Output of a DFT surrogate

Task: estimate the ML-r²SCAN+U shifted to the HSE06 gap result for YCrF5 [P21/c].
Answer: Vd 75

Q: What does ML-r²SCAN shifted to the HSE06 gap give for the gallium actinium oxide Ga4Ac2O9 [P-3c1]?
A: The Vd is 42.4.

Task: estimate the ML-r²SCAN+U shifted to the HSE06 gap result for MnLiBO3 [P-6].
Answer: Vd 50.1

Task: estimate the ML-r²SCAN shifted to the HSE06 gap result for URbCsTeO7 [Ama2].
Answer: Vd 29.0

Q: What does ML-r²SCAN shifted to the HSE06 gap give for the strontium cobalt lead oxide Sr16CoPb3O20 [P-1]?
A: The Vd is 19.0.

Task: estimate the ML-r²SCAN+rVV10 shifted to the HSE06 gap result for Rb3Cs12XeBr8Cl9 [P2_1/m].
Answer: Vd 37.6

Task: estimate the ML-r²SCAN shifted to the HSE06 gap result for the francium lutetium sulfide FrLuS2 [R-3m].
Answer: Vd 16.4

Task: estimate the ML-r²SCAN shifted to the HSE06 gap+SOC result for RbXeF7 [P213].
Answer: Vd 20.0

Task: estimate the ML-r²SCAN shifted to the HSE06 gap result for the calcium rhenium fluoride CaReF6 [R-3].
Answer: Vd 69

Task: estimate the ML-r²SCAN shifted to the HSE06 gap result for Ag2K2SiS4 [Fddd].
Answer: Vd 17.9

Q: What does ML-r²SCAN+U shifted to the HSE06 gap give for the beryllium cobalt fluoride BeCoF6 [C2/m]?
A: The Vd is 14.5.

Q: What does ML-r²SCAN shifted to the HSE06 gap give for GaSiO5P [Pna2_1]?
A: The Vd is 47.2.

Q: What does ML-r²SCAN shifted to the HSE06 gap give for ZnNa2H2O [Cmc2_1]?
A: The Vd is 24.1.

Q: What does ML-r²SCAN+U shifted to the HSE06 gap give for the sodium rubidium tungsten fluoride Na2RbW3F12 [R-3m]?
A: The Vd is 42.4.

Task: estimate the ML-r²SCAN+rVV10 shifted to the HSE06 gap result for the potassium palladium chloride KPd2Cl5 [Pnma].
Answer: Vd 8.9

Q: What does ML-r²SCAN+U shifted to the HSE06 gap give for the magnesium tungsten vanadium sulfide Mg2WVS6 [P2_1/m]?
A: The Vd is 8.2.